Estimates, from a fitted model

Table. ML-estimated enthalpy of formation [eV atom⁻¹].
Cs₀.₆₆Rb₀.₃₄SnI₃: -1.0
CuGa2O4: -1.9
Cr₁₇Cu₃₁: 0.09
NaLaH₂CS₅: -0.9
Pt₀.₈₇Sn₀.₁₃: -0.20
MgH₂SeO₅: -1.5
SmIr₃: -0.55
TmFeSb₂: -0.56
Y₁₁Si₁₀: -0.9
Nd0.9Sm0.1CoO2.985: -2.6
lutetium tribromide [R3̄]: -2.1
Co₀.₇₇Zn₀.₂₃O: -1.4
Hf₃Pd₈: -0.9
Rb2SeBr6: -1.0
SnCl4: -1.1
ZrBi₂: -0.46